Estimates, from a fitted model

# ML-estimated band gap [electron-volts]; ML-estimated bulk modulus [GPa]; ML-estimated melting point T_m [kelvins]; ML-estimated mean atomic volume [Å³]; ML-estimated Debye temperature [K]
Tm2(SO4)3 = 7.31, 46.8, 1200, 14.82, 340
BaS$_6$ = 2.62, 17.7, 690, 26.0, 200
BaAg$_2$SiS$_{3.8}$Te$_{0.2}$ = 2.39, 48.4, 1200, 23.3, 220
Ba$_{1.8}$Sr$_{1.2}$P$_4$O$_{13}$ = 7.52, 58, 1400, 14.37, 380
CoGaO$_3$ [Pna2$_1$] = 2.00, 202, 1600, 9.48, 550
Ag$_3$BaAs$_3$S$_8$ = 2.15, 29.4, 860, 23.2, 200
Mo$_5$K$_4$O$_{17}$ [Pbcn] = 3.60, 26.4, 860, 16.39, 250
Sn$_2$Ag$_2$CuZn$_3$O$_8$ = 2.13, 124, 1300, 13.13, 330
K$_{1.38}$Gd$_2$Ag$_{0.62}$Sb$_2$Se$_9$ = 1.20, 32.5, 1100, 27.2, 180
SnNF = 2.63, 120, 1400, 13.29, 410
Ca$_3$Sn$_2$Si$_3$O$_{12}$ = 5.12, 123, 1900, 11.99, 560
Sr$_3$S$_3$ClO$_8$ = 5.40, 53, 1200, 15.79, 330
Cl$_6$Hg$_7$P$_4$Sn = 1.93, 34.2, 640, 24.6, 150
Be$_2$SrSb$_2$ = 0.75, 54, 1500, 23.3, 300
TiNa$_2$Ge$_4$O$_{11}$ = 3.79, 87, 1300, 12.46, 470
Ba$_4$Ti$_{2.99}$Pt$_{0.01}$O$_{10}$ = 3.35, 113, 1800, 14.10, 380